Surrogate-model predictions

Compound, Functional, Remark, Ideal work of separation [J/m^2]
P63/mmc Mg (0001)/P-3m1 Ta2C (0001) stack, estimated r²SCAN+rVV10, -, 3.37
I4/mcm Ta5Si3(110) on Im-3m V(110), estimated r²SCAN+rVV10, -, 4.97
Fd-3m Bi2Ru2O7(111) on Fm-3m Ir(111), estimated r²SCAN+rVV10, -, 2.44
Fm-3m Pt (111)/P6222 NbGe2 (10-11) stack, estimated r²SCAN+rVV10, -, 3.88
Fm-3m Pt (100)/R-3m Ca2AsI (10-14) stack, estimated r²SCAN+rVV10, this method failed a lab check: work of separation, 2.21
R-3m Sb (0001)/P63mc ZnS (0001)A stack, estimated r²SCAN+rVV10, this method failed a lab check: work of separation, 0.46
Fd-3m LuIr2 (110)/P63/mmc Ru (0001) stack, estimated r²SCAN+rVV10, -, 4.36
P63/mcm Ti5Si3 (10-11)/P63/mmc Hf (10-11) stack, estimated r²SCAN+rVV10, -, 3.78
Fd-3m LaPt2 (110)/Pm-3n Mo3Ga (110) stack, estimated r²SCAN+rVV10, -, 3.93
Fm-3m Ag(100) on P63/mmc Ti2GaN(10-11), estimated r²SCAN+rVV10, -, 2.05
P21/m Ir4Si5 (100)/Fm-3m SnF3 (111) stack, estimated r²SCAN+rVV10, this method failed a lab check: work of separation, 1.2
Fd-3m LuIr2 (111)/P-6m2 ZrTe (10-10) stack, estimated r²SCAN+rVV10, -, 1.7
Im-3m W (110)/P63/m Nb3S4 (10-10) stack, estimated r²SCAN+rVV10, -, 2.37
Pm-3m LaSn3 (100)/Fm-3m NaCl (100) stack, estimated r²SCAN+rVV10, this method failed a lab check: work of separation, 0.35
Re (0001)/molybdite-structured MoO3 (100), estimated r²SCAN+rVV10, this method failed a lab check: a work of adhesion's change between two substrates, 1.33
P-31m Ta2N (10-10)/Fd-3m Gd2Ti2O7 (100) stack, estimated r²SCAN+rVV10, this method failed a lab check: work of separation, 2.34
I41md TaP(103) on Fm-3m Pt(100), estimated r²SCAN+rVV10, -, 4.19
Pm-3m Fe4N (100)/I41/amd TiO2 (112) stack, estimated r²SCAN+rVV10, this method failed a lab check: work of separation, 1.99
P42/mnm MoO2 (001)/Pm-3m TiTc (100) stack, estimated r²SCAN+rVV10, -, 3.44
C2/m Sr2Ru3O10(100) on P42/mnm TaO2(101), estimated r²SCAN+rVV10, -, 3.31
Be(0001) on Co-ended CoSi(111) (FeSi structure), estimated r²SCAN+rVV10, "this method has passed no lab check, and failed one on pairs that react", 2.92
CuAu(101) on TiSi2(111) (C49 structure), estimated r²SCAN+rVV10, "this method has passed no lab check, and failed one on pairs that react", 2.38
P-43m Cu3VS4(100) on Fm-3m LuN(100), estimated r²SCAN+rVV10, -, 1.28
Fd-3m NdMg2 (111)/Pnma Cr3C (010) stack, estimated r²SCAN+rVV10, -, 3.51